The (010) face of monoclinic ScTaO₃S (space group No. 13) was studied in an ML model of the study of adsorption in HSE06+D4 (starting from r2SCAN's structures), where its E_ads of NH₃ (HSE06+D4) equals -1.14 eV. Within ML-r2SCAN, crystalline Nb3ZrCr4 on amorphous HfO2 with 4.5 O/nm² between them (remark: a learned potential made the glass; this method failed a lab check) is found to have an effective work function (EWF) of 3.85 eV. Within ML-r2SCAN, the (0001) face of hexagonal CuFe₂ (space group No. 194) is found to have a surface energy per unit area of 2.00 J/m2. rhombohedral Bi₂HfI₆ (space group No. 148) was studied in ML-HSE06, where its predicted band gap Eg equals 1.69 eV. Within ML-HSE06+SOC, In0.3125Ga0.6875As/In0.75Al0.25As0.9375P0.0625 on GaAs(001) (remark: this method failed a lab check) is found to have a valence band discontinuity ΔEv (positive if higher in the first layer) of 0.03 eV. Within ML-r2SCAN, orthorhombic Al₄Fe₃Pd₄Pt₁₂ (space group No. 44) is found to have a predicted band gap Eg of 0.00 eV. Within ML-r2SCAN, TiGa3 on AlGaN2(000-1) is found to have an interfacial energy σ of 0.66 J/m2. Pnma YScO3(001) on Pnma Mg3GeTe(100) was studied in ML-r2SCAN+rVV10 with HSE06 band edges, where its valence band discontinuity ΔEv (positive if higher in the film) equals -3.50 eV. Cu (111) on BeO (112̄0) (wurtzite type) was studied in ML-r2SCAN+rVV10 (remark: this method failed a lab check), where its work of separation equals 0.64 J/m2. cubic ZnCuSeS (space group No. 215) was studied in ML-HSE06, where its predicted band gap Eg equals 0.00 eV. cubic PdZn (space group No. 198) was studied in ML-r2SCAN, where its bare plasma frequency ωpl equals 5.37 eV. Within ML-HSE06, Sb on Ge's site in Be2GeON2 (space group C2) (remark: further charges may be stable) is found to have a donor level (0/+1) above Ev of 3.74 eV. Within ML-RPBE, the (001) surface of Y2Ti3C4 (space group C2/m) is found to have an Ead of H using RPBE of -1.17 eV. Si0.9375Sn0.0625/Si0.71875Ge0.28125 on GaAs(110) was studied in ML-HSE06+SOC (remark: this method failed a lab check), where its conduction band discontinuity ΔEc (positive if higher in the second layer) equals 0.09 eV. Within ML-r2SCAN, tetragonal Ti₂Al₂SnS (space group No. 75) is found to have a bulk modulus K of 101 GPa. Tl2Si2Se5 (space group Cmcm) was studied in ML-r2SCAN+rVV10, where its average linear thermal expansion coefficient at 300 K equals 22.8 ×10⁻⁶ K⁻¹. amorphous (Nb₂O₅)₀.₄₄₉(ZrO₂)₀.₅₅₁ was studied in ML-r2SCAN with HSE06's shift (remark: a learned potential made the glass; this method failed a lab check), where its predicted Tauc-plot optical bandgap equals 4.26 eV. rhombohedral Ac₅Lu₂In₃O₁₅ (space group No. 167) was studied in ML-r2SCAN, where its static εr equals 28.0. The (112̄1) face of hexagonal ErRhPb (space group No. 189) was studied in an ML model of the study of adsorption in HSE06+D4 (starting from r2SCAN+rVV10's structures), where its energy change on oxygen adsorption using the HSE06 hybrid functional with Grimme's D4 dispersion equals -1.26 eV. tetragonal ScTi₂Ga₃ (space group No. 123) was studied in ML-r2SCAN+rVV10, where its predicted band gap Eg equals 0.00 eV. amorphous Ga₁₃Si₁₁P₁₅Se₆₁ (at.%) was studied in ML-r2SCAN (remark: a learned potential made the glass), where its ε(0) equals 9.3. rhombohedral HgSi₈Se (space group No. 160) was studied in ML-HSE06, where its predicted band gap Eg equals 0.98 eV. HfZr3O (space group Pm-3m) was studied in ML-r2SCAN, where its bare plasma frequency ωpl equals 4.69 eV. Within ML-r2SCAN, the (001) face of tetragonal RbInCr₂O₈ (space group No. 119) (from the bulk band edges) is found to have an ionization potential (IP) of 6.42 eV.